# Predictions of a model fitted to DFT for real and hypothetical materials (not simulated directly)

When the (001) face of CdV7F16 (Immm, No. 71) (from the bulk band edges) is calculated with ML-r²SCAN+U, the ionisation energy is 3.97 eV.

When the (211) face of YMoB4 (Pbam, No. 55) (from the bulk band edges) is calculated with ML-DFT (r2SCAN), the ionisation energy is 4.25 eV.

We ran ML-hybrid DFT (HSE06) on the (100) face of NaSbF4 (P2_13, No. 198) (from the bulk band edges) and found that its ionisation energy is 7.71 eV.

When the (111) surface of OsF4 (P-1) (from the bulk band edges) is calculated with ML-hybrid DFT (HSE06), the ionisation energy is 8.68 eV.

We ran ML-hybrid DFT (HSE06) on the (011) face of RaNa2Mn4Sb2P2 (P-1, No. 2) (from the bulk band edges) and found that its ionisation energy is 3.81 eV.

When the (01-11) face of Ca2PbF6 (P-3m1, No. 164) (from the bulk band edges) is calculated with ML-hybrid DFT (HSE06), the ionisation energy is 7.69 eV.

We ran ML-hybrid DFT (HSE06) on the (10-1) face of La3SeO7 (P2_1/m, No. 11) (from the bulk band edges) and found that its ionisation energy is 5.22 eV.

We ran ML-r²SCAN+U on the (110) face of SrSn2O5 (P2_12_12_1, No. 19) (from the bulk band edges) and found that its ionisation energy is 6.80 eV.

We ran ML-hybrid DFT (HSE06) on the (010) face of FrAu2As (Cmcm, No. 63) (from the bulk band edges) and found that its ionisation energy is 3.36 eV.

When the (001) face of YPSe3 (P2_1/m, No. 11) (from the bulk band edges) is calculated with ML-r²SCAN+rVV10, the ionisation energy is 5.80 eV.

We ran ML-hybrid DFT (HSE06) on the (010) face of Sc2Hf2O7 (C2/m, No. 12) (from the bulk band edges) and found that its ionisation energy is 7.30 eV.

We ran ML-DFT (r2SCAN) on the (001) face of CaSi(PO4)2 (C2/m, No. 12) (from the bulk band edges) and found that its ionisation energy is 4.97 eV.

We ran ML-DFT (r2SCAN) on the (121) face of In2TaO5 (I4/m, No. 87) (from the bulk band edges) and found that its ionisation energy is 5.80 eV.

When the (10-1) face of Sc3In5Te12 (P2_1/m, No. 11) (from the bulk band edges) is calculated with ML-hybrid DFT (HSE06), the ionisation energy is 5.39 eV.

We ran ML-hybrid DFT (HSE06) on the (112) face of LiBaLuS3 (C2/m, No. 12) (from the bulk band edges) and found that its ionisation energy is 5.28 eV.

When the (001) face of P2N7H12Cl (P-1, No. 2) (from the bulk band edges) is calculated with ML-r²SCAN+rVV10, the ionisation energy is 6.11 eV.

We ran ML-DFT (r2SCAN) on the (01-13) face of Tl2Pd3PtS6 (P-3m1, No. 164) (from the bulk band edges) and found that its ionisation energy is 5.50 eV.

When the (012) face of NaCdP (P-1, No. 2) (from the bulk band edges) is calculated with ML-DFT (r2SCAN), the ionisation energy is 3.63 eV.

We ran ML-DFT (r2SCAN) on the (11-21) face of La3PdVS7 (P6_3, No. 173) (from the bulk band edges) and found that its ionisation energy is 4.97 eV.

When the (100) surface of BaTiOF4 (Fdd2) (from the bulk band edges) is calculated with ML-hybrid DFT (HSE06), the ionisation energy is 8.90 eV.

When the (010) surface of Li2ZnI4 (Pmn21) (from the bulk band edges) is calculated with ML-r²SCAN+rVV10, the ionisation energy is 6.74 eV.

When the (110) face of HgMgO2 (P-4m2, No. 115) (from the bulk band edges) is calculated with ML-r²SCAN+rVV10, the ionisation energy is 5.90 eV.

When the (010) face of MgCrO4 (P2_1/c, No. 14) (from the bulk band edges) is calculated with ML-hybrid DFT (HSE06), the ionisation energy is 9.31 eV.

We ran ML-hybrid DFT (HSE06) on the (10-1) face of CuAl3O5 (P2_1/m, No. 11) (from the bulk band edges) and found that its ionisation energy is 5.81 eV.

When the (101) face of PrZnSbO (P4/nmm, No. 129) (from the bulk band edges) is calculated with ML-hybrid DFT (HSE06) (remark: 4f levels left out), the ionisation energy is 3.62 eV.

We ran ML-r²SCAN+U on the (130) face of CaGa3O5 (Cmcm, No. 63) (from the bulk band edges) and found that its ionisation energy is 4.35 eV.

When the (111) surface of BaBiH3 (P21/c) (from the bulk band edges) is calculated with ML-hybrid DFT (HSE06), the ionisation energy is 3.93 eV.

We ran ML-hybrid DFT (HSE06) on the (010) surface of VO(S2O7)(SO4) (P-1) (from the bulk band edges) and found that its ionisation energy is 9.77 eV.

We ran ML-hybrid DFT (HSE06) on the (0001) surface of Ba2Sr7CaB4O16 (P3) (from the bulk band edges) and found that its ionisation energy is 4.66 eV.

We ran ML-r²SCAN+rVV10 on the (010) surface of Ba18Tl4Si2Te23S3 (C2/m) (from the bulk band edges) and found that its ionisation energy is 4.20 eV.

When the (301) surface of K4Pb2OF10 (I4/mmm) (from the bulk band edges) is calculated with ML-hybrid DFT (HSE06), the ionisation energy is 7.91 eV.

When the (100) face of UO2(SeO3) (P2_1/m, No. 11) (from the bulk band edges) is calculated with ML-DFT (r2SCAN), the ionisation energy is 7.37 eV.